Machine-learning estimates for known or invented materials.

[ML-DFT (r2SCAN)] Ca3B7N11 (space group Amm2): ρ = 2.46 g cm⁻³
[ML-DFT (r2SCAN)] Cs2CSO2 (space group Cc), (101) surface: estimated forbidden gap width at the crystal surface = 3.70 eV
[ML-r2SCAN+rVV10] ErGa₅Sb₂₉ (space group Cm): Fermi-level density of states = 0.199 per eV per atom
[ML-DFT (r2SCAN)] Ti₃Mn₃O (space group Fd-3m): reflectance at 550 nm = 52.8 %
[ML-DFT (r2SCAN)] Cs₂TlLuF₆ (space group I4/mcm): non-SOC r2SCAN band gap = 5.08 eV
[ML-DFT (r2SCAN)] Ru₄Fe₃TeO₁₃ (space group R3m): density-of-states mass of conduction electrons = 5.0 mₑ
[ML-DFT (r2SCAN)] SbPtGe₃ (space group I4mm): imaginary dielectric function ε2(633 nm) = 28.6
[ML-DFT (r2SCAN)] Zn₂PtSbO₆ (space group C2/m), T = 300 K: median τph (heat carriers) = 16.0 ps
[ML-r2SCAN+U] Cu₄CrTiO₆ (space group Cm): width of the largest phonon bandgap = 10 cm^-1
[ML-r2SCAN+rVV10] Lu₁₁Ge₂C₇ (space group P6/mmm): ρ = 10.0 g cm⁻³
[ML-r2SCAN with HSE06 band edges] AuCu₃/InAlAs₂(001) (remark: this method failed a lab check): EF − Ev at the interface = 0.71 eV
[ML-DFT (r2SCAN)] Ca₂Pd₃Al (space group R-3m): absorption cross section per unit volume of a small sphere in water from 400 to 700 nm = 28.0 μm²/μm³
[ML-r2SCAN+rVV10 with HSE06 band edges] Im-3m Li(100) on Pnma Sr2Ge(010) (remark: this method failed a lab check): EF − Ev at the interface = 0.56 eV
[ML-r2SCAN and r2SCAN+rVV10] Sr₂BiGaS₅ (space group Cmc2₁): lattice contribution to the permittivity ε_latt = 13.3
[ML-hybrid DFT (HSE06)] Cs7AsS14 (space group P2/m): estimated min. direct gap (incl. SOC) = 2.56 eV
[ML-DFT (r2SCAN)] Sr₃Zn₂Rh₃ (space group C2/m): ε1 at 633 nm = -0.8
[ML-r2SCAN+rVV10 and r2SCAN] W₃Se₂S₄ (space group P3m1): electron polaron effective mass = 0.48 mₑ
[ML-r2SCAN+rVV10] BaSr2O3 (space group P-3m1): highest long-wavelength LO phonon frequency ωLO = 460 cm^-1
[ML-r2SCAN+rVV10] NdPtAl₃ (space group I4mm): Young's modulus (Y) = 132 GPa
[ML-DFT (r2SCAN)] Ti₄TaIr₅ (space group P4/mmm): lowest-energy plasmon = 13.0 eV
[ML-DFT (r2SCAN)] YCuAgGe₂ (space group R3m): DOS at the Fermi level = 0.241 per eV per atom
[ML-r2SCAN+rVV10] Zr4ZnTe12Ru3Se4 (space group P2/m): net spin moment = 0.000 Bohr magnetons per atom
[ML-DFT (r2SCAN)] Dy3CdAlS7 (space group P63): effective d33 along the optimum direction = 12.1 pC/N
[ML-DFT (r2SCAN)] ScIn₆Ga₂ (space group P4/mmm): absorption cross section per unit volume of a small sphere in water from 400 to 700 nm = 6.89 μm²/μm³